Estimates, from a fitted model

Columns: ML-estimated formation enthalpy [eV/at.]; ML-estimated Debye temperature [K]; ML-estimated average volume per atom [Å³]; ML-estimated melting temperature [kelvins]; ML-estimated bulk modulus B [GPa]
Zr5Ga3 -0.59, 337, 20, 1932, 110
BrH4LaS2O8 -1.72, 303, 12.9, 744, 39
Ga4Hf9Ca3Ba2 -0.28, 205, 26, 1451, 53
Ta5Be24V6 -0.26, 609, 10.5, 2091, 170
EuI6InRb -1.30, 99.0, 45, 716, 11
PtSrO3 -1.77, 356, 12.4, 1716, 150
Eu2Fe 0.03, 139, 33, 855, 20
Bi3Te4 -0.16, 158, 34, 838, 34
K4B2H14Ge -0.28, 291, 13.0, 670, 14
AlV2O -1.26, 511, 11.7, 1872, 170
CrMg3O6 -2.53, 573, 11.2, 1511, 100
BaIn2 -0.50, 193, 33, 1182, 33
HfAl1.8Cu1.2 -0.44, 384, 15.7, 1529, 120
ZnLa4S7 -2.23, 288, 24, 1802, 70
MgRbBr3 -1.96, 167, 31, 816, 18
As4Os -0.25, 389, 18.1, 1405, 140
CrSm12 -0.03, 159, 32, 1127, 36
NaBiH2CO5 -1.41, 302, 11.6, 839, 41
Rb3BH6 -0.35, 206, 18.1, 712, 13
Co2Ba3F10 -3.44, 313, 15.1, 1303, 57
IrFe6O11 -1.54, 514, 10.1, 1640, 220
GdMn0.3Co0.7O2.968 -2.72, 414, 11.3, 1771, 170
FeI3 -0.30, 120, 36, 619, 13
GdLa7O12 -3.77, 364, 17.3, 2397, 120